These calculated values have been blurred a little, so none is exact.

Our approximate r²SCAN estimate of the segregation energy (from the interior of Si) for Tl in place of Ge or Si at the interface of Si0.5Ge0.5 on Si(111) (1.95×10¹⁴ per cm²) (remark: the alloy is an ordered stand-in) is -0.17 eV.
The approximate r²SCAN data give the segregation energy (from the interior of Si) for Bi in place of Ge or Si at the interface of Ge on Si(110) (1.59×10¹⁴ per cm²) as about -0.02 eV.
For reference, the approximate r²SCAN segregation energy (from the interior of In0.5Ga0.5P) for Mg substituting for Al, Ga or In at the In0.5Al0.5P/In0.5Ga0.5P(001) interface (1.55×10¹⁴/cm²) is about 0.1 eV.
When an interfacial N_Ge or N_Si defect in the Si0.5Ge0.5/Si(001) heterostructure (1.69×10¹⁴/cm²) (remark: another sort of site lies lower; the alloy is an ordered stand-in) is treated with approximate HSE, the segregation energy (from the interior of Si0.5Ge0.5) is about -0.29 eV.
Note on Mg substituting for Al, Ga or In at the In0.5Al0.5As/In0.5Ga0.5As(001) interface (0.72×10¹⁴/cm²): segregation energy (from the interior of In0.5Ga0.5As) with approximate r²SCAN is about 0.0 eV.
Within approximate r²SCAN, the segregation energy (from the interior of Ge) for Bi substituting for Ge or Si at the Ge/Si(110) heterointerface (0.8×10¹⁴/cm²) comes to -0.06 eV.
Note on an interfacial Sn_Ge or Sn_Si defect in the Si0.5Ge0.5/Si(111) heterostructure (0.65×10¹⁴/cm²) (remark: the alloy is an ordered stand-in): segregation energy (from the interior of Si) with approximate r²SCAN is about -0.11 eV.
For Zn substituting for Ge or Si at the Ge/Si(001) heterointerface (1.69×10¹⁴/cm²), the segregation energy (from the interior of Ge) expected from approximate HSE is about 0.1 eV.
The value we adopt for the approximate r²SCAN segregation energy (from the interior of Si) of Na_i at the Si/Si0.75Ge0.25(001) heterointerface (0.83×10¹⁴/cm²) (remark: the alloy is an ordered stand-in) is about -0.1 eV.
When the copper interstitial at the interface between In0.25Ga0.75N and the GaN(0001) substrate (2.85×10¹⁴/cm²) is treated with approximate r²SCAN, the segregation energy (from the interior of In0.25Ga0.75N) is about 0.0 eV.
System: substitutional Si on the Al or Ga site at the AlN/GaN(0001) heterointerface (2.85×10¹⁴/cm²); functional: approximate r²SCAN; segregation energy (from the interior of AlN): -0.49 eV.
The predicted segregation energy (from the interior of Si) for an interfacial Te_Ge or Te_Si defect in the Si0.75Ge0.25/Si(110) heterostructure (1.19×10¹⁴/cm²) (remark: the alloy is an ordered stand-in), using approximate HSE, is 0.0 eV.
Using approximate r²SCAN, we find that the segregation energy (from the interior of In0.25Ga0.75As) for substitutional Si on the Ga or In site at the In0.25Ga0.75As/GaAs(001) heterointerface (0.78×10¹⁴/cm²) is about 0.05 eV.
Modelling substitutional Be on the Al or Ga site at the Al0.25Ga0.75N/GaN(0001) heterointerface (2.85×10¹⁴/cm²) with approximate HSE, one finds that the segregation energy (from the interior of GaN) is 0.03 eV.
This section concerns the hydrogen interstitial at the interface between AlN and the GaN(0001) substrate (2.85×10¹⁴/cm²), whose segregation energy (from the interior of AlN) in approximate r²SCAN is -0.02 eV.
The value we adopt for the approximate r²SCAN segregation energy (from the interior of Ge) of Sb in place of Ge or Si at the interface of Ge on Si(001) (1.69×10¹⁴ per cm²) is about -0.17 eV.
Note on substitutional In on the Al or Ga site at the Al0.25Ga0.75As/GaAs(001) heterointerface (1.56×10¹⁴/cm²): segregation energy (from the interior of Al0.25Ga0.75As) with approximate r²SCAN is 0.0 eV.
This section concerns substitutional Bi on the As or P site at the In0.5Ga0.5As/InP(001) heterointerface (0.72×10¹⁴/cm²), whose segregation energy (from the interior of InP) in approximate r²SCAN is -0.01 eV.
